Estimates, from a fitted model

# ML-estimated Debye temperature Θ_D [kelvin]; ML-estimated thermal conductivity λ [W/(m K)]
TiRuGe2 | 374 3.44
Ni5AuSi | 368 38.3
LiCoHWO5 | 397 2.22
Pb1.94Bi0.06Pd | 153 16.4
Nb7Al8Pd3 | 457 18.0
Sr3(C3Ru4)2 | 364 17.1
LaScAl2Ge2B6 | 599 20.9
Hg3S5Sn | 167 0.83
Li0.3Ta0.96Nb0.04S2 | 261 3.08
Ru2.15Ir5C0.02B1.98 | 326 16.8
Ho3SnAu | 223 6.8
Li0.88Ru3N3.9O0.1 | 442 21.0
Ti5Ni2 | 382 4.83
Yb3Ni | 141 1.80
CoNb3 | 399 22.7
Sr2Ca2CuP2O2 | 346 2.26